Estimates for ideal, clean interfaces

cubic ZrRu (110)/trigonal PtSe2 (0001) stack by ML-estimated r2SCAN+rVV10 -> work of separation 2.22 J m⁻²
rhombohedral RbLuS2 (10-11)/trigonal MgAl2C2 (10-11) stack by ML-estimated r2SCAN+rVV10 -> work of separation 0.57 J m⁻²
fcc Al (111)/orthorhombic TiGe2 (111) stack by ML-estimated r2SCAN+rVV10 -> work of separation 1.61 J m⁻²
P6/mmm CoSn(0001) on P63/mmc Zr2N2S(0001) by ML-estimated r2SCAN+rVV10 (remark: this method failed a lab check: work of separation) -> work of separation 2.4 J m⁻²
Fm-3m Rh2P(111) on R-3m Sb(0001) by ML-estimated r2SCAN+rVV10 -> work of separation 1.29 J m⁻²
cubic KBr (110)/rhombohedral RbNdSe2 (10-14) stack by ML-estimated r2SCAN+rVV10 -> work of separation 0.32 J m⁻²
monoclinic V2O5 (001)/rhombohedral RbDyO2 (0001) stack by ML-estimated r2SCAN+rVV10 -> work of separation 0.84 J m⁻²
cubic SrHg (100)/rhombohedral NaYS2 (0001) stack by ML-estimated r2SCAN+rVV10 (remark: this method failed a lab check: work of separation) -> work of separation 0.63 J m⁻²